Values estimated by a neural network for known or invented materials (not first-principles results)

crystal & symmetry & theory & static relative permittivity \\
\hline
monoclinic K$_{2}$FeF$_{5}$ & C2/m & ML-r²SCAN+U and HSE06 & 7.3 \\
triclinic Ba$_{6}$Sb$_{2}$O$_{11}$ & P1 & ML-r2SCAN & 18.9 \\
orthorhombic Fe$_{2}$MnO$_{4}$ & Pbcn & ML-r²SCAN+U, with HSE06's ε∞ & 16.6 \\
monoclinic CsRbNa$_{4}$P$_{22}$ & P2$_{1}$/c & ML-r²SCAN and HSE06 & 9.0 \\
monoclinic Si$_{9}$O$_{4}$N$_{6}$ & Cm & ML-r2SCAN & 7.5 \\
Sr2ZnP2 & Cmc21 & ML-HSEsol & 15.8 \\
tetragonal SbPO$_{4}$ & P4/nmm & ML-r²SCANh & 26.0 \\
SrZnPF & P4/nmm & ML-r²SCAN and r²SCAN+rVV10 & 14.5 \\
orthorhombic Sr$_{2}$BiSbS$_{5}$ & Cmc2$_{1}$ & ML-r2SCAN & 58.0 \\
monoclinic Ba$_{2}$GeS$_{2}$Se$_{2}$ & P2$_{1}$/m & ML-r²SCAN and r²SCAN+rVV10 & 11.7 \\
tetragonal Pb$_{2}$SiO$_{4}$ & P4$_{2}$/mbc & ML-r²SCAN+rVV10 & 14.8 \\
monoclinic Na$_{3}$Bi$_{2}$Cu$_{3}$Ti$_{4}$O$_{12}$ & C2/m & ML-r²SCANh & 25.0 \\